At the ML-DFT (r2SCAN) level, a (010) slab of Y2MnTe4 (space group Cmc21) (from the bulk band edges) shows an ionization energy of 5.7 eV.